Estimates, from a fitted model

For each compound: ML-estimated lattice parameter a [Å]; ML-estimated bulk modulus B [GPa]; ML-estimated highest phonon frequency [cm⁻¹]; ML-estimated average volume per atom [Å³]
Ge$_{0.55}$Zn$_{0.45}$O (Fm$\bar{3}$m) | 7.40 71 655 13.99
GeFe$_4$Se$_8$ (F$\bar{4}$3m) | 8.21 54 302 20.3
TmSiBa (P$\bar{6}$2m) | 5.370 44.1 260 30.2
Zr$_5$Ge$_3$Ru$_{0.485}$Ir$_{0.015}$ (P6$_3$/mcm) | 8.04 126 293 19.15
O$_{0.8}$N$_{0.2}$Cr$_2$ (Fd$\bar{3}$m) | 6.47 197 625 10.72
Mg$_4$Ni$_7$P$_6$ (Im$\bar{3}$m) | 7.89 135 415 12.97
La2SeF4 (R-3m) | 5.119 82 411 17.00
K$_2$SrH$_4$ (I4/mmm) | 4.785 19.3 1058 20.4